compound & symmetry & method & shear modulus μ [GPa] \\
\hline
monoclinic Gd$_2$BrF$_5$ & Pm, No. 6 & ML-r2SCAN & 34.9 \\
CoNi2Ga4 & P2 & ML-r2SCAN & 69 \\